Rough figures, taken from calculations and perturbed at random.

The approximate r2SCAN meta-GGA number for the upper bound on the migration barrier (in all three dimensions) of He migration by the interstitial mechanism in GeO2 (P42/mnm, rutile, charge 0) is about 1.56 eV.
If you need the upper bound on the migration barrier (in all three dimensions) for Naᵢ migration in rhombohedral YOF (singly positive), approximate r2SCAN meta-GGA gives about 3.9 eV.
For Pdᵢ migration in hexagonal La₂O₃ (doubly positive), the approximate r2SCAN meta-GGA upper bound on the migration barrier (in all three dimensions) is about 2.68 eV.
Turning to Pdᵢ migration in polar orthorhombic HfO₂ (net charge 0), the approximate r2SCAN meta-GGA upper bound on the migration barrier (in all three dimensions) amounts to about 2.1 eV.
For H migration by the interstitial mechanism in SiC (P63mc, 4H, charge -1), the upper bound on the migration barrier (in all three dimensions) expected from approximate r2SCAN meta-GGA is about 3.23 eV.
In approximate r2SCAN meta-GGA, the upper bound on the migration barrier (in all three dimensions) associated with Pdᵢ migration in rutile GeO₂ (doubly positive) is about 1.46 eV.
For Hᵢ migration in α-quartz SiO₂ (singly positive), the upper bound on the migration barrier (in all three dimensions) expected from approximate r2SCAN meta-GGA is about 0.4 eV.
Applied to Caᵢ migration in monoclinic ZrO₂ (doubly positive), approximate r2SCAN meta-GGA gives the upper bound on the migration barrier (in all three dimensions) as about 2.44 eV.
For Wᵢ migration in tetragonal SnO (doubly positive, unpaired electrons: 2) (remark: The search reached its limit of time before it had tried every likely hop, so a lower path is likelier than usual; r2SCAN's barrier changed by +0.36 eV from the smaller supercell to the larger, so it may not be converged in the cell's size; If the spin changes on the way, to 0 unpaired electrons, the barrier in r2SCAN could be as low as 2.15 eV; If the spin changes on the way, to 0 unpaired electrons, the barrier in HSE06 could be as low as 2.08 eV), we find the approximate r2SCAN meta-GGA upper bound on the migration barrier (in all three dimensions) to be 2.45 eV.
For Cuᵢ migration in orthorhombic Si₂N₂O (net charge 0, unpaired electrons: 1), the upper bound on the migration barrier (within the (1 0 0) plane) at the approximate r2SCAN meta-GGA level of theory is 2.6 eV.
System: La migration by the vacancy mechanism in ZrO2 (P21/c, monoclinic, on Zr's site, paired with a vacancy of Zr, charge -5); functional: approximate r2SCAN meta-GGA; upper bound on the migration barrier (in all three dimensions): about 4.20 eV.
When Caᵢ migration in monoclinic ZrO₂ (doubly positive) is treated with approximate r2SCAN meta-GGA, the upper bound on the migration barrier (in all three dimensions) is 2.13 eV.
